Q: What does ML-DFT (r2SCAN) give for Lu3Y on top of SiO2 (remark: a learned potential made the glass; this method failed a lab check)?
A: The effective work function of the metal on the dielectric is 3.28 eV.

Task: estimate the ML-DFT (r2SCAN) result for crystalline Mo3HfN4 on top of SiO2 (remark: a learned potential made the glass; this method failed a lab check).
Answer: effective work function of the metal on the dielectric 3.53 eV

Task: estimate the ML-DFT (r2SCAN) result for largely disordered FeHf on top of Al2O3 (remark: a learned potential made the glass; this method failed a lab check).
Answer: effective work function of the metal on the dielectric 3.63 eV

Q: What does ML-DFT (r2SCAN) give for crystalline HfYN2 on top of Al2O3, with 4.5 interfacial O atoms per nm² (remark: a learned potential made the glass; this method failed a lab check)?
A: The effective work function of the metal on the dielectric is 4.07 eV.

Q: What does ML-DFT (r2SCAN) give for crystalline CoPt on top of HfO2 (remark: a learned potential made the glass; this method failed a lab check)?
A: The effective work function of the metal on the dielectric is 4.97 eV.

Q: What does ML-DFT (r2SCAN) give for ReRh on amorphous ZrO2 (remark: a learned potential made the glass; this method failed a lab check)?
A: The effective work function of the metal on the dielectric is 4.50 eV.

Task: estimate the ML-DFT (r2SCAN) result for crystalline Ti3Pt on top of Al2O3 (remark: a learned potential made the glass; this method failed a lab check).
Answer: effective work function of the metal on the dielectric 3.90 eV

Task: estimate the ML-DFT (r2SCAN) result for Ba3Hf on top of Al2O3, with 2 interfacial O atoms per nm² (remark: a learned potential made the glass; this method failed a lab check).
Answer: effective work function of the metal on the dielectric 3.13 eV

Q: What does ML-DFT (r2SCAN) give for crystalline TiWC2 on amorphous SiO2 (remark: a learned potential made the glass; this method failed a lab check)?
A: The effective work function of the metal on the dielectric is 4.09 eV.

Q: What does ML-DFT (r2SCAN) give for crystalline Ti3TaC4 on top of Al2O3 (remark: a learned potential made the glass; this method failed a lab check)?
A: The effective work function of the metal on the dielectric is 4.28 eV.

Task: estimate the ML-DFT (r2SCAN) result for BePd on amorphous HfO2 (remark: a learned potential made the glass; this method failed a lab check).
Answer: effective work function of the metal on the dielectric 3.93 eV

Q: What does ML-DFT (r2SCAN) give for crystalline ZnRe on top of ZrO2, with 2 interfacial O atoms per nm² (remark: a learned potential made the glass; this method failed a lab check)?
A: The effective work function of the metal on the dielectric is 4.27 eV.

Q: What does ML-DFT (r2SCAN) give for MgPd on amorphous Al2O3 (remark: a learned potential made the glass; this method failed a lab check)?
A: The effective work function of the metal on the dielectric is 3.70 eV.

Q: What does ML-DFT (r2SCAN) give for ScZr on amorphous SiO2 (remark: a learned potential made the glass; this method failed a lab check)?
A: The effective work function of the metal on the dielectric is 3.42 eV.

Task: estimate the ML-DFT (r2SCAN) result for NbSi3 on top of ZrO2 (remark: a learned potential made the glass; this method failed a lab check).
Answer: effective work function of the metal on the dielectric 3.93 eV

Task: estimate the ML-DFT (r2SCAN) result for crystalline YHfN2 on top of ZrO2, with 4.5 interfacial O atoms per nm² (remark: a learned potential made the glass; this method failed a lab check).
Answer: effective work function of the metal on the dielectric 3.65 eV

Task: estimate the ML-DFT (r2SCAN) result for largely disordered Zn3Nb on top of HfO2, with 2 interfacial O atoms per nm² (remark: a learned potential made the glass; this method failed a lab check).
Answer: effective work function of the metal on the dielectric 4.11 eV

Task: estimate the ML-DFT (r2SCAN) result for Ni3Mn on top of HfO2 (remark: a learned potential made the glass; this method failed a lab check).
Answer: effective work function of the metal on the dielectric 4.27 eV

Q: What does ML-DFT (r2SCAN) give for SiZr on amorphous SiO2 (remark: a learned potential made the glass; this method failed a lab check)?
A: The effective work function of the metal on the dielectric is 3.82 eV.

Task: estimate the ML-DFT (r2SCAN) result for TlV on top of ZrO2 (remark: a learned potential made the glass; this method failed a lab check).
Answer: effective work function of the metal on the dielectric 4.01 eV

Q: What does ML-DFT (r2SCAN) give for Ti3Pt on amorphous Al2O3 with 2 O/nm² between them (remark: a learned potential made the glass; this method failed a lab check)?
A: The effective work function of the metal on the dielectric is 3.82 eV.

Q: What does ML-DFT (r2SCAN) give for LaGa on top of HfSiO4, with 4.5 interfacial O atoms per nm² (remark: a learned potential made the glass; this method failed a lab check)?
A: The effective work function of the metal on the dielectric is 3.76 eV.

Task: estimate the ML-DFT (r2SCAN) result for Al3Pd on top of ZrO2, with 4.5 interfacial O atoms per nm² (remark: a learned potential made the glass; this method failed a lab check).
Answer: effective work function of the metal on the dielectric 3.56 eV

Task: estimate the ML-DFT (r2SCAN) result for TiRu on amorphous SiO2 (remark: a learned potential made the glass; this method failed a lab check).
Answer: effective work function of the metal on the dielectric 3.90 eV